Estimated by a model fitted to DFT

[ML-r2SCAN+rVV10] CoSn (10-10)/hexagonal BN (0001) (remark: this method failed a lab check: work of separation): work of separation W_sep = 0.46 J/m^2
[ML-r2SCAN+rVV10] cubic TaN (100)/CuS (0001): work of separation W_sep = 2.29 J/m^2